- Li2CoCu6Ni in Cmcm, no. 63: ML-r2SCAN meta-GGA intraband plasma frequency 4.11 eV
- Au3In2Sb in Cmcm, no. 63: ML-r²SCAN, from the Fermi surface average plasma frequency 5.89 eV
- Ag6SnSe5 in C2/m, no. 12: ML-r2SCAN meta-GGA intraband plasma frequency 1.54 eV
- Ta3Pd4 in P63/m: ML-r²SCAN, from the Fermi surface average plasma frequency 2.84 eV
- LaNi2As2 in Imm2: ML-r2SCAN meta-GGA intraband plasma frequency 3.47 eV
- Y3Sn3CoTe2 in P6/mmm, no. 191: ML-r2SCAN meta-GGA intraband plasma frequency 2.76 eV
- ScNi2In in Pmma, no. 51: ML-r2SCAN meta-GGA intraband plasma frequency 4.04 eV
- Hf3InN in C2/m, no. 12: ML-r2SCAN meta-GGA intraband plasma frequency 2.88 eV
- Pt2TlSb3 in Pm, no. 6: ML-r2SCAN meta-GGA intraband plasma frequency 4.03 eV
- HfZrPdZn in P4mm, no. 99: ML-r2SCAN meta-GGA intraband plasma frequency 3.86 eV
- Ni3RhPt2 in P4/mmm: ML-r2SCAN meta-GGA intraband plasma frequency 6.35 eV
- Ca3Pd2Bi3 in Im-3m, no. 229: ML-r2SCAN meta-GGA intraband plasma frequency 3.06 eV